formula & theory & remark & energy of formation ΔE$_{f}$ [eV/atom] \\
\hline
amorphous Al83Ga12Sn5 oxide & ML-r²SCAN+rVV10 & a learned potential made the glass & -2.97 \\
Ta$_{0.5}$Y$_{0.36}$Zr$_{0.14}$O$_{1.28}$N$_{0.52}$ glass & ML-r²SCAN+rVV10 & a learned potential made the glass & -2.89 \\
amorphous Hf40Mo28Ni17Mg15 oxide & ML-r²SCAN+rVV10 & a learned potential made the glass & -2.91 \\
(SnO$_{2}$)$_{0.41}$(ZnO)$_{0.37}$(ZrO$_{2}$)$_{0.22}$ glass & ML-r²SCAN+rVV10 & a learned potential made the glass & -2.17 \\
amorphous Si67B23Te10 oxide & ML-r²SCAN+rVV10 & a learned potential made the glass & -2.69 \\
amorphous Ge59Te33Si8 & ML-r²SCAN+rVV10 & a learned potential made the glass & 0.11 \\
amorphous As43Sn16Te41 & ML-r²SCAN+rVV10 & a learned potential made the glass & 0.05 \\
(HfO$_{2}$)$_{0.93}$(Nb$_{2}$O$_{5}$)$_{0.07}$ glass & ML-r²SCAN+rVV10 & a learned potential made the glass & -3.61 \\